Machine-learning estimates, not calculations

film of rhombohedral NiS (11$\bar{2}$0) on cubic PbS (100)
functional: ML-estimated r2SCAN+rVV10
remark: this method failed a lab check: work of separation
work of separation: 0.53 J/m²

film of orthorhombic Ag$_3$Sn (100) on InSe (0001) (P6$_3$/mmc)
functional: ML-estimated r2SCAN+rVV10
remark: this method failed a lab check: work of separation
work of separation: 0.4 J/m²